## Ga2Sb2C4P2H16In7 [No. 15]
ML-r2SCAN+rVV10 results
energy of formation: -0.05 eV per atom

## GaPdNiMg [No. 216]
ML-r²SCAN results
energy of formation: -0.49 eV per atom

## Ni6SrSb4 [No. 139]
ML-r²SCAN results
energy of formation: -0.28 eV per atom

## RbScW2O8 [P2/c]
ML-PBE0 results
energy of formation: -2.56 eV per atom

## V7Ru5Zn2Pb22 [P4/mmm]
ML-r²SCAN results
energy of formation: 0.05 eV per atom

## In2CuLa [No. 139]
ML-r²SCAN results
energy of formation: -0.44 eV per atom

## Sn2VNb5 [No. 115]
ML-r²SCAN results
energy of formation: -0.18 eV per atom

## GaInYLa [No. 216]
ML-r²SCAN results
energy of formation: -0.59 eV per atom

## SnInAgS4 [No. 91]
ML-r²SCAN results
energy of formation: -0.56 eV per atom

## PtBe2O3 [No. 15]
ML-r²SCAN results
energy of formation: -2.06 eV per atom

## Na3TaS4 (sodium tetrathiotantalate) [No. 161]
ML-r2SCAN+rVV10 results
energy of formation: -1.32 eV per atom

## MgCdAgSnBr7 [P222]
ML-r2SCAN+rVV10 results
energy of formation: -1.02 eV per atom